Surrogate-model predictions

We ran ML-estimated HSE06 on the B_C-F_i complex in 4H-SiC and found that its pair binding energy at total charge +1 is 2.17 eV.